Values estimated by a neural network for possibly hypothetical materials (not first-principles results)

crystal & space group & method & remark & result \\
\hline
La2AgSi2 & C2/m & ML-r2SCAN & - & bulk modulus 70 GPa \\
β-(AlxGa1−x)2O3 (x = 0.25)/β-Al1.25In0.25Ga0.5O3 heterojunction (substrate: β-Al0.25Ga1.75O3(010)) & - & an ML model of a dielectric-dependent hybrid+SOC & this method failed a lab check & hole barrier from the first layer into the second 0.2 eV \\
Zn2SeSiP4(100) surface & I-4 & an ML model of the study of adsorption in HSE06+D4 (starting from r²SCAN's structures) & - & adsorption energy of S by HSE06+D4 -1.5 eV \\
amorphous Ti69Mg31 oxide & - & ML-r2SCAN & a learned potential made the glass & static dielectric constant 24 \\